These calculated values have been blurred a little, so none is exact

| Crystal | Symmetry | Case | Functional | Remark | Result |
|---|---|---|---|---|---|
| ZnSe | F-43m | vacancy-assisted Cd on Zn sites (with V_Zn) carrying total charge -2, zinc-blende | approximate r2SCAN | - | migration enthalpy (in all three dimensions) 1.08 eV |
| SnO | P4/nmm | Ta interstitial in the +2 charge state, tetragonal, unpaired electrons: 1 | approximate HSE06 | r2SCAN's barrier changed by +0.33 eV from the smaller supercell to the larger, so it may not be converged in the cell's size; In r2SCAN a form with the displaced host atom further from the guest, or the host further rearranged, lies up to 0.5 eV below the lowest compact form | migration barrier (within the (0 0 1) plane) 1.94 eV |
| ZnTe | F-43m | O migration by the interstitial mechanism, zinc-blende, charge 0 | approximate r2SCAN | - | migration barrier (in all three dimensions) 0.99 eV |
| GeO2 | - | mobile interstitial Fe [+3], α-quartz, unpaired electrons: 5 | approximate r2SCAN | - | migration barrier (along [0 0 1]) 0.5 eV |
| AlN | - | Si(Al) diffusing via V(Al), q = -2, wurtzite | approximate r2SCAN | - | migration enthalpy (within the (0 0 1) plane) 3.44 eV |
| La2O3 | P-3m1 | Sn migration by the interstitial mechanism, hexagonal, charge +4 | approximate r2SCAN | - | kinetic barrier to long-range diffusion (within the (0 0 1) plane) 1.6 eV |
| ZnO | - | Si_i [+4], wurtzite | approximate r2SCAN | - | migration barrier (within the (0 0 1) plane) 2.29 eV |
| SiGe | F-43m | interstitially diffusing Cr, q = +1, ordered zinc-blende, unpaired electrons: 5 | approximate r2SCAN | - | migration enthalpy (in all three dimensions) 0.72 eV |
| Sc2O3 | - | interstitial Ag atom [+1], bixbyite | approximate r2SCAN | - | migration enthalpy (in all three dimensions) 1.21 eV |
| NiSi | Pnma | Ni-site Zr with an adjacent Ni vacancy, orthorhombic | approximate r2SCAN | - | migration enthalpy (along [0 1 0]) 2.2 eV |